ML estimates for materials that may not exist (not calculations):

ML-r²SCAN run on double perovskite tricalcium tungstate finished: hole effective mass m_h* = 6 m_e
ML-r²SCAN run on LaInY2(021) slab (Cmcm) finished: surface energy γ = 1.0 J/m2
ML-r²SCAN run on ordered CuIn0.5Ga0.5(111) slab (Fm-3m) finished: workfunction = 4.4 eV
ML-r2SCAN+rVV10 run on amorphous Si68Mg32 oxynitride with 67% N (remark: a learned potential made the glass) finished: E = 177 GPa
ML-r2SCAN+rVV10 run on KNaHfCl6 (P-31c) finished: hole effective mass m_h* = 15 m_e
ML-r²SCAN run on La0.49Si0.38Al0.13O1.38N0.21 glass (remark: a learned potential made the glass) finished: static relative permittivity = 16
ML-r2SCAN+rVV10 run on phosphenic fluoride (Pnna) (remark: without LO-TO splitting) finished: highest Γ-point phonon frequency = 1318 cm^-1
ML-r²SCAN run on AlIr2O6(110) slab (P4_2/mnm) finished: H adsorption energy (r2SCAN) = -2.0 eV
ML-r²SCAN run on Cu2C2SeS3 (C2) finished: r2SCAN-BTE orientationally averaged lattice thermal conductivity at 300 K in the isotopically pure limit = 2.4 W/m·K
ML-r2SCAN+U run on Nd2SrMnO6 (P2_1/c) finished: hole effective mass m_h* = 5 m_e
ML-r2SCAN+rVV10 run on Na4Li2AuAs4 (P4/mnc) finished: bulk modulus B_0 = 38 GPa
ML-r2SCAN+rVV10 run on P4/nmm BiOF(001) on Aea2 Si2CN4(100) (remark: this method failed a lab check) finished: work of separation = 1.0 J/m2
ML-r2SCAN+rVV10 run on TaN(11-20) (P-6m2) on top of ZrO2(110) (P2_1/c) (remark: this method failed a lab check) finished: work of separation = 2.5 J/m2
ML-r²SCAN run on TlSn/a-ZrO2 interface (remark: a learned potential made the glass) finished: unrelaxed work of separation = 0.3 J/m2
ML-r2SCAN with HSE06 band edges run on GdSi on top of 4H-SiC(000-1) (remark: this method failed a lab check; 4f levels left out) finished: Φ_Bn = 2.3 eV
ML-r²SCAN run on Cs4CaInH9 (I4/mcm), (110) surface, from the bulk band edges finished: ionization energy = 3.6 eV
ML-r²SCAN run on tin (Fd-3m), dilute Ba impurity finished: enthalpy of solution from the pure element = 0.0 eV
ML-r2SCAN+rVV10 with HSE06 band edges run on FeMoS4 (Cmm2), Ni at the Fe position (remark: further charges may be stable) finished: charge-state transition level (+/0) referenced to the VBM = 0.3 eV
ML-RPBE run on ZrCuZn (Immm), (101) surface finished: RPBE adsorption energy of O = -2.0 eV
ML-r2SCAN+rVV10 with HSE06 band edges run on ordered Mg0.5Cd0.5Te (Pmc2_1), Sb at the Te position, Δμ at the growth limit of lowest defect ΔH_f (remark: further charges may be stable) finished: formation energy (E_F = E_g/2) = 0.8 eV
ML-r²SCAN run on Ga2O3-doped TiO2 glass (8.1 mol% Ga2O3) (remark: a learned potential made the glass) finished: static relative permittivity = 28
ML-r²SCAN run on Au3Sr/a-HfO2 interface, with 4.5 O/nm² at the interface (remark: a learned potential made the glass; this method failed a lab check) finished: WF_eff = 4.7 eV
an ML model of a dielectric-dependent hybrid with spin–orbit coupling run on β-Al0.25In0.25Ga1.5O3/β-AlGaO3 on β-Al0.25Ga1.75O3(001) (remark: this method failed a lab check) finished: E_c(β-AlGaO3) - E_c(β-Al0.25In0.25Ga1.5O3) = 0.9 eV
ML-r²SCAN run on Mg4ZrAu(100) slab (P4/mmm) finished: workfunction = 3.4 eV
ML-r2SCAN+rVV10 run on (H3O)PO3 (Cm) finished: bulk modulus B_0 = 29 GPa
ML-r²SCAN run on Sc6SiSe5(310) slab (C2/m) finished: surface energy γ = 0.6 J/m2
ML-r2SCAN+rVV10 run on HfO2-Ta2O5-Y2O3-TiO2 glass (25.5 mol% TiO2, 19.5 mol% Ta2O5 and 14.8 mol% Y2O3, balance HfO2) (remark: a learned potential made the glass) finished: E = 120 GPa
ML-r2SCAN+U run on MgGe2V2(PO4)4 (P1) finished: predicted band gap = 1.5 eV
ML-r2SCAN+rVV10 run on Cs2KC3O3F9 (P1) (remark: without LO-TO splitting) finished: highest Γ-point phonon frequency = 1582 cm^-1
ML-HSE06 run on Rb2NiF8 (C2/m) finished: predicted band gap = 3.0 eV
ML-r2SCAN+U run on TiEu2Cl7 (Cmmm) finished: predicted band gap = 0.3 eV
ML-r2SCAN+rVV10 with HSE06 band edges run on Ge(110) (Fd-3m)/CdS(110) (F-43m) junction finished: E_v(Ge) - E_v(CdS) = 2.1 eV